Estimates, from a fitted model

For each compound: ML-estimated static dielectric constant; ML-estimated bulk modulus B [gigapascals]; ML-estimated formation enthalpy [eV/atom]; ML-estimated volume per atom [Å³/atom]
LaHS: 17 76 -1.78 18.6
Ho<sub>0.3</sub>Tm<sub>0.7</sub>ScO<sub>3</sub>: 22 180 -3.92 12.2
BiGeTaO<sub>6</sub>: 64 120 -2.19 13.1
Na<sub>0.5</sub>Mg<sub>0.75</sub>Co<sub>0.25</sub>O<sub>2</sub>: 7.9 90 -1.98 11.1
BiPO<sub>3</sub>: 17 46 -1.91 15.1
Bi<sub>2</sub>CoPtO<sub>6</sub>: 23 120 -1.10 13.0
ErO6TaZr: 24 170 -3.61 12.3
TiNb2MgO8: 25 160 -3.06 11.3
Ba5Nb2Sb2O15: 24 110 -2.85 14.6
ScFe<sub>2</sub>TaO<sub>6</sub>: 21 170 -2.66 11.1
ScTiNbO6: 38 180 -3.31 11.4
PbGeSeO<sub>6</sub>: 23 110 -1.29 12.9
RbLa<sub>3</sub>ZnO<sub>3</sub>F<sub>6</sub>: 15 80 -3.70 15.3
Na4NdGaTe2O11: 12 90 -2.07 12.9
Ba4Pt3Br6I6O19: 8 33 -1.24 20